Predictions of a model fitted to DFT for known or invented materials:

Compound  Symmetry  Case  Theory  VBM depth below vacuum [eV]
CaGa$_{2}$S$_{4}$  No. 66  (011) slab, from the bulk band edges  ML-r²SCAN+rVV10  6.79
Li2GeSeO2  Cmc21  (010) surface, from the bulk band edges  ML-HSE06  6.57
TaWO4  C2/m  (110) surface, from the bulk band edges  ML-r2SCAN  4.59
TeO2  P212121  (010) surface, from the bulk band edges  ML-HSE06  6.99
VCrO$_{4}$  No. 63  (021) slab, from the bulk band edges  ML-HSE06  8.50
CoO  No. 12  (001) slab, from the bulk band edges  ML-HSE06  5.44
Y$_{3}$InO$_{6}$  No. 1  (001) slab, from the bulk band edges  ML-HSE06  6.29
TlNbOI4  C2  (20-1) surface, from the bulk band edges  ML-r2SCAN  5.89